Read every value below as a machine-learned estimate of what the stated method would give, not as a calculation or measurement. Some random noise has been added.

Result for one Al atom in an interstitial position as a nearest neighbour of a single W interstitial in Si, surrogate HSE06 level, pairing energy (isolated neutral defects minus neutral pair, positive if bound): 0.7 eV.
The value we adopt for the surrogate HSE06 neutral binding energy (referenced to the two isolated neutral defects, positive if pairing is favoured) of one Mo atom in place of a host Si atom in the first coordination shell of one S atom in an interstitial position in hafnon, HfSiO4 is 2.4 eV.
What does surrogate r2SCAN give for the dopant segregation energy (positive if the dopant prefers the semiconductor interior to every interface site) of substitutional Ga on the Ge site at the Nb2AlC/Ge(110) interface (remark: an idealized interface)? about -0.6 eV.
The short answer is that the surrogate HSE06 complex binding energy (sum of the two neutral formation energies minus that of the neutral pair) for one Zn atom in place of a host B atom with an interstitial Ru atom as its nearest neighbour in zinc-blende BAs is 2.5 eV.
As for the Zn-on-Si substitution at the buried interface of V-covered SiGe(110) (remark: an idealized interface), the segregation energy with surrogate r2SCAN comes out at -1.40 eV.
For one W atom in an interstitial position at the junction of Pt3Si and SiGe(001) (remark: an idealized interface), surrogate r2SCAN gives the interfacial segregation energy as -3.3 eV.
In the surrogate r2SCAN description of a substitutional Sb atom at the junction of CoSi2 and Si(110) (remark: an idealized interface), the bulk-to-interface transfer energy (dopant energy at the best interface site minus that in the semiconductor) is -0.6 eV.
Question: For one Cr atom in place of a host Ge atom as a nearest neighbour of a single Li atom replacing Ge in germanium, what is the neutral-pair binding energy (positive when the pair is more stable than its separate neutral parts) in surrogate HSE06? Answer: 1.3 eV.
The table lists the surrogate HSE06 binding energy (energy released when two neutral defects form a neutral pair) for the first-neighbour pair formed by the Fe_Si substitutional defect and substitutional Ca on the Ge site in SiGe as about 1.7 eV.
